Machine-learning estimates, not calculations

cubic Rb2Se(110) covered by cubic Fe3O4(100) / ML-r2SCAN+rVV10 (remark: this method failed a lab check: work of separation) / W_sep 0.8 J/m2
cubic Ag2O(110) covered by rhombohedral AgInO2(01-12) / ML-r2SCAN+rVV10 / W_sep 1.4 J/m2
Au(111) on top of Ca-terminated CaTiO3(010) / ML-r2SCAN+rVV10 (remark: this method failed a lab check: a work of adhesion's change between two substrates) / W_sep 0.9 J/m2
I41/amd Sn(110) on I4/mmm WSi2(110) / ML-r2SCAN+rVV10 / W_sep 1.9 J/m2
cubic CdS(100) covered by tetragonal MoSi2(001) / ML-r2SCAN+rVV10 (remark: this method failed a lab check: work of separation) / W_sep 1 J/m2
monoclinic Ni3Sn4(001) covered by bct In(101) / ML-r2SCAN+rVV10 / W_sep 1.4 J/m2
cubic Ge(111) covered by body-centered cubic W(110) / ML-r2SCAN+rVV10 (remark: this method failed a lab check: work of separation) / W_sep 3.1 J/m2
orthorhombic ZnAs(100) covered by tetragonal CuInSe2(101) / ML-r2SCAN+rVV10 / W_sep 0.7 J/m2